wolframite-type InTaO₄(010)/Al₃Sc(111) interface by ML-r2SCAN+rVV10 (remark: this method failed a lab check) -> ideal work of separation 1.82 J m⁻²
Ga-terminated 211 MAX-type Ti₂GaC(0001)/CuAu(101) interface by ML-r2SCAN+rVV10 (remark: this method failed a lab check) -> ideal work of separation 2.70 J m⁻²
orthorhombic perovskite-type YAlO₃(100)/Re(0001) interface by ML-r2SCAN+rVV10 (remark: this method failed a lab check) -> ideal work of separation 1.56 J m⁻²
Nb-terminated 211 MAX-type Nb₂AlC(0001)/Au(001) interface by ML-r2SCAN+rVV10 (remark: this method failed a lab check) -> ideal work of separation 4.33 J m⁻²
rock salt-type ScN(001)/Cd(0001) interface by ML-r2SCAN+rVV10 (remark: this method failed a lab check) -> ideal work of separation 0.83 J m⁻²
CuAl2-type Ni₂B(112)/Ba(110) interface by ML-r2SCAN+rVV10 (remark: this method failed a lab check) -> ideal work of separation 2.36 J m⁻²
ilmenite-type ZnTiO₃(0001)/Ir(111) interface by ML-r2SCAN+rVV10 (remark: this method failed a lab check) -> ideal work of separation 1.13 J m⁻²
Tl(0001) on ScN(001) (rock salt structure) by ML-r2SCAN+rVV10 (remark: this method failed a lab check) -> ideal work of separation 0.72 J m⁻²
TiO₂(001) (brookite type)/Cu(111) interface by ML-r2SCAN+rVV10 (remark: this method failed a lab check) -> ideal work of separation 0.97 J m⁻²
fluorite-type CeO₂(110)/Ni(001) interface by ML-r2SCAN+rVV10 (remark: this method failed a lab check) -> ideal work of separation 2.05 J m⁻²
ζ-Fe2N-type W₂C(111)/Nb(110) interface by ML-r2SCAN+rVV10 (remark: this method failed a lab check) -> ideal work of separation 4.40 J m⁻²
Pb(111) on Al-ended Ti3AlC2(0001) (312 MAX structure) by ML-r2SCAN+rVV10 (remark: this method failed a lab check) -> ideal work of separation 1.28 J m⁻²